Estimated by a model fitted to DFT

Compound	System	Functional	Remark	ε(2+/0) − E_v [eV]
beta-Si3N4	S–K complex (S_N–K_i)	ML-predicted DFT-HSE06	shallow levels aren't counted	3.62